Machine-learning estimates, not calculations

Within surrogate hybrid DFT (HSE06), the Be–F complex (Be_Al–F_O) in α-alumina in R-3c, #167 is found to have a binding energy Eb for neutral defects (isolated defects minus complex) of 7.89 eV. The S–Sn complex (S_C–Sn_C) in 4H-silicon carbide was studied in ML-predicted hybrid DFT (HSE06), where its binding energy Eb for EF at midgap (isolated defects minus complex) equals -0.03 eV. The Mo–F complex (Mo_Ga–F_i) in beta-gallium oxide was studied in ML-estimated hybrid DFT (HSE06), where its binding energy Eb for EF at midgap (isolated defects minus complex) equals 1.11 eV. Within ML-predicted hybrid DFT (HSE06), the Ag–Se complex (Ag_Si–Se_Si) in silicon (Si) is found to have a binding energy Eb for EF at the CBM (isolated defects minus complex) of 2.04 eV. Within ML-predicted hybrid DFT (HSE06), the Si–N complex (Si_Hf–N_i) in ferroelectric orthorhombic hafnium oxide is found to have a binding energy Eb for (Si_Hf–N_i)^{-} formed from Si_Hf^{0} + N_i^{-} (isolated defects minus complex) of 1.13 eV. The F–Sb complex (F_O–Sb_Hf) in HZO (HfZrO4) in Pc, #7 (ordered alloy) was studied in ML-predicted hybrid DFT (HSE06), where its binding energy Eb for (F_O–Sb_Hf)^{0} formed from F_O^{+} + Sb_Hf^{-} (isolated defects minus complex) equals 0.46 eV. Within ML-predicted hybrid DFT (HSE06), the Si–Li complex (Si_Ge–Li_i) in quartz-type germanium dioxide is found to have a binding energy Eb for EF at the CBM (isolated defects minus complex) of 0.32 eV. Be on Al's site next to Si on N's site in wurtzite AlN in P63mc was studied in ML-estimated hybrid DFT (HSE06), where its binding energy Eb for (Be_Al–Si_N)^{2+} formed from Be_Al^{0} + Si_N^{2+} (isolated defects minus complex) equals 3.22 eV. The Cu–Na complex (Cu_i–Na_i) in diamond (carbon) was studied in estimated hybrid DFT (HSE06), where its binding energy Eb for EF at the CBM (isolated defects minus complex) equals 2.3 eV. Within ML-hybrid DFT (HSE06), the Cl–O complex (Cl_i–O_i) in indium phosphide (InP) is found to have a binding energy Eb for EF at midgap (isolated defects minus complex) of 0.42 eV. Within ML-predicted hybrid DFT (HSE06), As on Ti's site next to Y on Ti's site in anatase TiO2 in I41/amd is found to have a binding energy Eb for neutral defects (isolated defects minus complex) of 2.82 eV. The Cl–C complex (Cl_O–C_i) in A-type lanthanum oxide was studied in ML-hybrid DFT (HSE06), where its binding energy Eb for (Cl_O–C_i)^{3+} formed from Cl_O^{+} + C_i^{2+} (isolated defects minus complex) equals -0.04 eV.